Estimated by a model fitted to DFT

[ML-hybrid DFT (HSE06)] beta-SiC, arsenic–boron defect pair (As_C–B_C): pair binding energy ((As_C-B_C) (q = +1) from As_C (q = +1) + B_C (q = 0), positive means attraction) = 0.37 eV
[ML-hybrid DFT (HSE06)] cubic Sc2O3, indium–potassium defect pair (In_Sc–K_i): pair binding energy ((In_Sc-K_i) (q = +1) from In_Sc (q = 0) + K_i (q = +1), positive means attraction) = 0.14 eV
[estimated hybrid DFT (HSE06)] CuAu-I ordered InGaAs2 (P-4m2), Li on In's site next to Mo on In's site, an ordered alloy: pair binding energy ((Li_In-Mo_In) (q = 0) from Li_In (q = -1) + Mo_In (q = +1), positive means attraction) = 0.41 eV
[ML-predicted hybrid DFT (HSE06)] HfZrO4 (Pc), fluorine–beryllium defect pair (F_O–Be_i), an ordered alloy: pair binding energy ((F_O-Be_i) (q = -3) from F_O (q = -1) + Be_i (q = -2), positive means attraction) = 0.94 eV
[ML-estimated hybrid DFT (HSE06)] m-ZrO2, vacancy–fluorine defect pair (V_O–F_i): pair binding energy ((V_O-F_i) (q = +2) from V_O (q = +2) + F_i (q = 0), positive means attraction) = 0.87 eV
[surrogate hybrid DFT (HSE06)] C (Fd-3m), magnesium–oxygen defect pair (Mg_C–O_i): pair binding energy (E_F at midgap, positive means attraction) = 3.45 eV
[ML-hybrid DFT (HSE06)] anatase TiO2 (I41/amd), interstitial H next to interstitial Mn: pair binding energy ((H_i-Mn_i) (q = +1) from H_i (q = +1) + Mn_i (q = 0), positive means attraction) = 0.15 eV
[ML-hybrid DFT (HSE06)] Cu2O (Pn-3m), chlorine–tantalum defect pair (Cl_O–Ta_Cu): pair binding energy ((Cl_O-Ta_Cu) (q = 0) from Cl_O (q = -1) + Ta_Cu (q = +1), positive means attraction) = 0.93 eV
[ML-hybrid DFT (HSE06)] ZrSiO4 (I4_1/amd), titanium–hydrogen defect pair (Ti_Zr–H_i): pair binding energy ((Ti_Zr-H_i) (q = 0) from Ti_Zr (q = -1) + H_i (q = +1), positive means attraction) = 0.78 eV
[estimated hybrid DFT (HSE06)] argutite (GeO2), scandium–silicon defect pair (Sc_Ge–Si_Ge): pair binding energy ((Sc_Ge-Si_Ge) (q = -1) from Sc_Ge (q = -1) + Si_Ge (q = 0), positive means attraction) = 0.09 eV
[ML-hybrid DFT (HSE06)] monoclinic HfO2 (P2_1/c), nitrogen–vacancy defect pair (N_O–V_O): pair binding energy ((N_O-V_O) (q = +4) from N_O (q = +2) + V_O (q = +2), positive means attraction) = -0.38 eV
[surrogate hybrid DFT (HSE06)] zincblende ZnSe (F-43m), scandium–manganese defect pair (Sc_Zn–Mn_i): pair binding energy ((Sc_Zn-Mn_i) (q = +1) from Sc_Zn (q = +1) + Mn_i (q = 0), positive means attraction) = 0.26 eV
[surrogate hybrid DFT (HSE06)] wurtzite GaN, sodium–scandium defect pair (Na_Ga–Sc_Ga): pair binding energy ((Na_Ga-Sc_Ga) (q = -2) from Na_Ga (q = -2) + Sc_Ga (q = 0), positive means attraction) = 0.02 eV
[ML-estimated hybrid DFT (HSE06)] InGaZnO4 (P2/m), niobium–tin defect pair (Nb_Zn–Sn_Ga), an ordered alloy: pair binding energy ((Nb_Zn-Sn_Ga) (q = +3) from Nb_Zn (q = +2) + Sn_Ga (q = +1), positive means attraction) = -0.57 eV
[estimated hybrid DFT (HSE06)] zincblende AlAs, manganese–scandium defect pair (Mn_Al–Sc_Al): pair binding energy (neutral defects, positive means attraction) = 0.11 eV
[ML-predicted hybrid DFT (HSE06)] diamond cubic Si, selenium–fluorine defect pair (Se_Si–F_i): pair binding energy ((Se_Si-F_i) (q = 0) from Se_Si (q = +1) + F_i (q = -1), positive means attraction) = 1.09 eV
[ML-hybrid DFT (HSE06)] A-type La2O3, carbon–sulfur defect pair (C_O–S_O): pair binding energy ((C_O-S_O) (q = +2) from C_O (q = +2) + S_O (q = 0), positive means attraction) = 1.43 eV
[estimated hybrid DFT (HSE06)] bromellite (BeO), fluorine–cobalt defect pair (F_O–Co_i): pair binding energy ((F_O-Co_i) (q = -2) from F_O (q = -1) + Co_i (q = -1), positive means attraction) = 2.21 eV
[estimated hybrid DFT (HSE06)] tetragonal rutile SnO2, fluorine–sodium defect pair (F_O–Na_i): pair binding energy ((F_O-Na_i) (q = +2) from F_O (q = +1) + Na_i (q = +1), positive means attraction) = -0.32 eV
[surrogate hybrid DFT (HSE06)] monoclinic Ga2O3, niobium–vacancy defect pair (Nb_Ga–V_Ga): pair binding energy ((Nb_Ga-V_Ga) (q = -2) from Nb_Ga (q = +1) + V_Ga (q = -3), positive means attraction) = 1.63 eV
[surrogate hybrid DFT (HSE06)] cubic GaAs, copper–phosphorus defect pair (Cu_Ga–P_Ga): pair binding energy ((Cu_Ga-P_Ga) (q = 0) from Cu_Ga (q = -2) + P_Ga (q = +2), positive means attraction) = 1.21 eV
[ML-predicted hybrid DFT (HSE06)] zincblende SiGe, vacancy–cobalt defect pair (V_Si–Co_i), an ordered alloy: pair binding energy ((V_Si-Co_i) (q = -2) from V_Si (q = -2) + Co_i (q = 0), positive means attraction) = 1.86 eV
[surrogate hybrid DFT (HSE06)] h-BN (P63/mmc), interstitial Co next to interstitial Mn: pair binding energy (neutral defects, positive means attraction) = 1.52 eV
[estimated hybrid DFT (HSE06)] 2H-WSe2 (P63/mmc), P on Se's site next to Ti on W's site: pair binding energy (E_F at the VBM, positive means attraction) = 0.2 eV